compound	space group	system	method	result
orthorhombic Y$_{3}$O$_{2}$F$_{5}$	Pnma	-	ML-r²SCAN	ε(0) 12
Rb3LiMn2InF11	P4/nmm	-	ML-r2SCAN+U+rVV10	hole effective mass 12 m0
cubic Cr	Im$\bar{3}$m	Al at infinite dilution	ML-r²SCAN	dissolution energy from the elemental solute -0.4 eV
La5Ni2Bi	I4/mcm	-	ML-r²SCAN	orientation-averaged linear expansion coefficient α(300 K) 15 ppm/°C